{"formula": "Ba2AsCl", "sg": "R-3m, No. 166", "xc": "ML-r2SCAN meta-GGA", "r2SCAN-BTE orientationally averaged lattice thermal conductivity at 300 K in the isotopically pure limit [W/mK]": 1.96}
{"formula": "Sr3V(CoO3)3", "sg": "R-3, No. 148", "case": "at 300 K", "xc": "ML-r2SCAN+U", "phonon thermal conductivity of the isotopically pure crystal [W/mK]": 2.53}
{"formula": "CsAuSiS3", "sg": "C2/m, No. 12", "case": "at 300 K", "xc": "ML-r2SCAN+rVV10", "phonon thermal conductivity of the isotopically pure crystal [W/mK]": 0.89}
{"formula": "CaTi2O5", "sg": "Cmcm", "xc": "ML-r2SCAN meta-GGA", "r2SCAN-BTE orientationally averaged lattice thermal conductivity at 300 K in the isotopically pure limit [W/mK]": 4.5}
{"formula": "SiMoO4", "sg": "P-6m2", "case": "temperature: 300", "xc": "ML-r2SCAN meta-GGA", "r2SCAN-BTE orientationally averaged lattice thermal conductivity at 300 K in the isotopically pure limit [W/mK]": 49}
{"formula": "Mn2SiGe2O7", "sg": "P1", "case": "at 300 K", "xc": "ML-r2SCAN+U", "phonon thermal conductivity of the isotopically pure crystal [W/mK]": 2.21}
{"formula": "CaCdGeO4", "sg": "Cmcm, No. 63", "case": "at 300 K", "xc": "ML-r2SCAN meta-GGA", "phonon thermal conductivity of the isotopically pure crystal [W/mK]": 7.3}
{"formula": "Na3Li3Sb2", "sg": "R-3m, No. 166", "xc": "ML-r2SCAN meta-GGA", "r2SCAN-BTE orientationally averaged lattice thermal conductivity at 300 K in the isotopically pure limit [W/mK]": 1.42}
{"formula": "AuTe2O7", "sg": "Cc", "case": "at 300 K", "xc": "ML-r2SCAN meta-GGA", "phonon thermal conductivity of the isotopically pure crystal [W/mK]": 5.9}
{"formula": "SnGePt2O8", "sg": "Cmce, No. 64", "case": "temperature: 300", "xc": "ML-r2SCAN meta-GGA", "r2SCAN-BTE orientationally averaged lattice thermal conductivity at 300 K in the isotopically pure limit [W/mK]": 34}
{"formula": "Cs2PdC2", "sg": "P-3m1, No. 164", "case": "at 300 K", "xc": "ML-r2SCAN meta-GGA", "phonon thermal conductivity of the isotopically pure crystal [W/mK]": 4.8}
{"formula": "Sr3Lu4O9", "sg": "P2/m", "case": "at 300 K", "xc": "ML-r2SCAN meta-GGA", "phonon thermal conductivity of the isotopically pure crystal [W/mK]": 3.9}
{"formula": "Ca2SrIn2O6", "sg": "Immm", "case": "at 300 K", "xc": "ML-r2SCAN meta-GGA", "phonon thermal conductivity of the isotopically pure crystal [W/mK]": 4.6}
{"formula": "Tm6ReO12", "sg": "R-3", "case": "temperature: 300", "xc": "ML-r2SCAN meta-GGA", "r2SCAN-BTE orientationally averaged lattice thermal conductivity at 300 K in the isotopically pure limit [W/mK]": 3.3}
{"formula": "Nd2MnSe4", "sg": "Fd-3m, No. 227", "case": "at 300 K", "xc": "ML-r2SCAN+rVV10", "phonon thermal conductivity of the isotopically pure crystal [W/mK]": 2.96}
{"formula": "Rb2SiBr6", "sg": "Cmmm", "case": "temperature: 300", "xc": "ML-r2SCAN+rVV10", "r2SCAN-BTE orientationally averaged lattice thermal conductivity at 300 K in the isotopically pure limit [W/mK]": 0.45}